None of the values below was calculated or measured; each is a machine-learned estimate of what the named method would yield. Some random noise has been added.

The estimated r2SCAN+rVV10 impurity-modified work of separation for the Cr(110)/rock salt-type NbN(110) interface after the addition of oxygen at a coverage of 0.19 ML (remark: this method has passed no lab check, and failed one on pairs that react) is 3.0 J/m^2.
The estimated r2SCAN+rVV10 value of the relaxed separation work (lower of the values for leaving the impurity on the film or on the substrate) for the Sn(100)-on-Ti-terminated 312 MAX-type Ti3SiC2(0001) interface carrying boron at 1.10 monolayer coverage (remark: this method has passed no lab check, and failed one on pairs that react) is 2.11 J/m^2.
Method: estimated r²SCAN; property: interfacial work of separation; structure: the Cu(111)/CrB-type VB(101) boundary decorated with chlorine at 13.3 atoms per nm² (remark: not checked against measurements); value: 1.44 J/m^2.
Going by estimated r2SCAN+rVV10, the work of adhesion (energy per area to part the interface into relaxed surfaces, leaving the impurity where the energy is lower) for the Ga(010)/FeSi-type CoSi(001) interface with 8.4e14 fluorine atoms per square centimetre (remark: this method has passed no lab check, and failed one on pairs that react) should be 1.5 J/m^2.
In the case of the W(110)/molybdenum disilicide-type WSi2(110) boundary decorated with an amount of zirconium equivalent to 0.60 ML (remark: this method has passed no lab check, and failed one on pairs that react), the relaxed separation work from estimated r2SCAN+rVV10 is about 3.9 J/m^2.
The entry for Al3Sc(111) in contact with rock salt-type ZrC(001) across an interface containing an amount of boron equivalent to 2/3 ML (remark: not checked against measurements) records the estimated r²SCAN impurity-modified work of separation as 2.5 J/m^2.
Result for Ag(001) on rock salt-type VC(001) with sulfur at a coverage of 1/2 ML where the two meet (remark: not checked against measurements), estimated r²SCAN level, relaxed work of separation (cost per unit area of detaching the film, with the impurity on the more favourable face): 0.4 J/m^2.
As for the interface between Cu(001) and rock salt-type TiC(110) containing chlorine at a dose of 2.5e14 cm^-2 (remark: not checked against measurements), the relaxed work of separation with estimated r²SCAN comes out at 2.59 J/m^2.
As for an interface holding 1.0e15 atoms/cm² of boron between Ce(111) and delafossite-type PtCoO2(11-20) (remark: this method has passed no lab check, and failed one on pairs that react), the relaxed separation energy per unit area with estimated r2SCAN+rVV10 comes out at about 4.4 J/m^2.
The estimated r2SCAN+rVV10 prediction for the interfacial work of separation (both surfaces relaxed, impurity retained by the one that binds it more strongly) of a layer of Mo(110) on a substrate of BaO-terminated cubic perovskite-type BaTiO3(001) with a sheet density of 1.3e15 hydrogen atoms per cm² sandwiched between them (remark: this method failed a lab check: a work of adhesion's change between two substrates) is about 0.75 J/m^2.
